## a-SiO$_2$/a-HfO$_2$ (oxide layer: 50% Ca + 50% Na)
ML-r2SCAN results
remark: a learned potential made the glass; this method failed a lab check; the HfO2 is largely crystalline
gate threshold voltage shift: -1.264 V

## BaZnO$_2$(10$\bar{1}$0)/BaGeO$_3$(001) stack, coincidence cell 2
ML-r²SCAN+rVV10 results
remark: this method failed a lab check
work of separation W$_{sep}$: 1.22 J/m2

## CaSbPd$_5$Pt$_5$ (space group P$\bar{4}$m2)
ML-PBEsol results
intrinsic resistivity at 300 K: 32.9 μΩ cm

## crystalline Hf$_3$NbN$_4$/a-SiO$_2$ stack
ML-r2SCAN results
remark: a learned potential made the glass
unrelaxed work of separation: 0.56 J/m2

## Sr$_2$Y$_2$MgTa$_2$BeO$_{12}$ (001) (space group P2$_1$)
ML-r²SCAN+rVV10 results
surface energy γ: 1.43 J/m2

## CsBS$_2$ (space group R$\bar{3}$c)
ML-r2SCAN results
heat of formation: -1.07 eV/atom

## Cs$_2$AlCrSiHgSe$_7$ (space group P1), for T = 300 K
ML-r2SCAN results
monoisotopic lattice thermal conductivity: 0.45 W m⁻¹ K⁻¹

## I4/mcm Ni2B(101) on R-3m MgCN2(01-12), fit 2
ML-r²SCAN+rVV10 results
remark: this method failed a lab check
work of separation W$_{sep}$: 0.98 J/m2

## SrMg$_2$N$_2$(0001) covered by TiO$_2$(110) (P4$_2$/mnm)
ML-r²SCAN+rVV10 with HSE06 band edges results
valence band discontinuity ΔE$_v$ (positive if higher in TiO$_2$): -2.31 eV

## Mg$_4$InSnC$_2$ (space group Pma2)
ML-r²SCAN+rVV10 results
bulk modulus K: 68 GPa

## GeSe (space group Cmc21)
ML-r²SCAN+rVV10 results
effective mass of electrons: 0.30 mₑ

## Y$_{0.5}$Bi$_{0.5}$GaO$_3$/CaZrO$_3$ heterojunction, pseudomorphic on SrTiO$_3$(001)
an ML model of a dielectric-dependent hybrid + spin-orbit coupling results
remark: this method failed a lab check
valence band discontinuity ΔE$_v$ (positive if higher in Y$_{0.5}$Bi$_{0.5}$GaO$_3$): 1.30 eV